1. MnGe6Se8 [R-3], (0001) surface: ML-r2SCAN+rVV10 surface energy 0.20 J m⁻²
2. (11-1) Ca2Pd2Pt surface [C2/c, monoclinic]: ML-r²SCAN surface energy 1.04 J m⁻²
3. Hf2NbGa [Cm], (010) surface: ML-r²SCAN surface energy 1.97 J m⁻²
4. (110) FeAs2 surface [Pnnm, orthorhombic]: ML-r²SCAN surface energy 1.51 J m⁻²